Estimated by a model fitted to DFT

1. cubic Laves phase NdMg₂ (111)/D0a Cu₃Al (100) interface: ML-predicted r2SCAN+rVV10 work per unit area to separate the interface into two free surfaces 2.4 J m⁻²
2. hexagonal Be (0001)/orthorhombic P₂O₅ (100) interface: ML-predicted r2SCAN+rVV10 (remark: this method failed a lab check: work of separation) work per unit area to separate the interface into two free surfaces 0.38 J m⁻²
3. Pm-3m NbIr3(100) on Pnnm InS(100): ML-predicted r2SCAN+rVV10 (remark: this method failed a lab check: work of separation) work per unit area to separate the interface into two free surfaces 2.55 J m⁻²
4. monoclinic Pt₆Si₅ (001)/CsCl-type VTc (111) interface: ML-predicted r2SCAN+rVV10 work per unit area to separate the interface into two free surfaces 5.01 J m⁻²
5. I4/mcm Co2B(110) on P63/mmc Ti2AlN(0001): ML-predicted r2SCAN+rVV10 work per unit area to separate the interface into two free surfaces 5.57 J m⁻²
6. monoclinic Ni₅Ge₃ (100)/cubic V₃Sn (111) interface: ML-predicted r2SCAN+rVV10 work per unit area to separate the interface into two free surfaces 4.39 J m⁻²
7. I4/m Nb21S8(100) on Pm-3m LaSn3(100): ML-predicted r2SCAN+rVV10 work per unit area to separate the interface into two free surfaces 2.32 J m⁻²
8. Fm-3m RbH(110) on F-43m AlSb(110): ML-predicted r2SCAN+rVV10 work per unit area to separate the interface into two free surfaces 1.18 J m⁻²
9. Cmcm KCuO2(010) on Pm-3m RbAu(110): ML-predicted r2SCAN+rVV10 work per unit area to separate the interface into two free surfaces 0.41 J m⁻²
10. Fm-3m Pd(110) on P4/nmm CuMnAs(001): ML-predicted r2SCAN+rVV10 work per unit area to separate the interface into two free surfaces 3.93 J m⁻²
11. hexagonal WN (101̄0)/orthorhombic CoAsS (010) interface: ML-predicted r2SCAN+rVV10 (remark: this method failed a lab check: work of separation) work per unit area to separate the interface into two free surfaces 0.64 J m⁻²
12. full-Heusler Co₂MnGe (111)/rutile-type RuO₂ (101) interface: ML-predicted r2SCAN+rVV10 work per unit area to separate the interface into two free surfaces 3.24 J m⁻²
13. Fm-3m LaSe(100) on Pm-3m Ba3SnO(100): ML-predicted r2SCAN+rVV10 work per unit area to separate the interface into two free surfaces 0.96 J m⁻²
14. cubic MgPd (110)/hexagonal Hf (101̄1) interface: ML-predicted r2SCAN+rVV10 work per unit area to separate the interface into two free surfaces 3.06 J m⁻²
15. pyrite-type PdAs₂ (100)/L12-ordered CuAu₃ (100) interface: ML-predicted r2SCAN+rVV10 work per unit area to separate the interface into two free surfaces 2.08 J m⁻²
16. orthorhombic Cu₃Sn (100)/cubic HoTl (110) interface: ML-predicted r2SCAN+rVV10 work per unit area to separate the interface into two free surfaces 2.04 J m⁻²
17. CaF2-type NiSi₂ (111)/monoclinic MoO₂ (100) interface: ML-predicted r2SCAN+rVV10 work per unit area to separate the interface into two free surfaces 1.63 J m⁻²
18. Pm-3m TbHg(110) on Pnma Ca3SiO(001): ML-predicted r2SCAN+rVV10 (remark: this method failed a lab check: work of separation) work per unit area to separate the interface into two free surfaces 1.43 J m⁻²
19. MgCu2-type YNi₂ (110)/orthorhombic VB (010) interface: ML-predicted r2SCAN+rVV10 work per unit area to separate the interface into two free surfaces 4.5 J m⁻²
20. B1 NdS (100)/B1 ErAs (100) interface: ML-predicted r2SCAN+rVV10 work per unit area to separate the interface into two free surfaces 1.75 J m⁻²
21. orthorhombic Pd₃Te₂ (021)/tetragonal TaRu (111) interface: ML-predicted r2SCAN+rVV10 work per unit area to separate the interface into two free surfaces 3.52 J m⁻²
22. hexagonal Ho (0001)/orthorhombic Ni₂Si (001) interface: ML-predicted r2SCAN+rVV10 work per unit area to separate the interface into two free surfaces 3.89 J m⁻²
23. P-3m1 SrMg2N2(0001) on P212121 BeO2H2(001): ML-predicted r2SCAN+rVV10 work per unit area to separate the interface into two free surfaces 0.61 J m⁻²
24. I4/mcm Ta5Si3(211) on P21/m PbTi3O7(001): ML-predicted r2SCAN+rVV10 (remark: this method failed a lab check: work of separation) work per unit area to separate the interface into two free surfaces 2.09 J m⁻²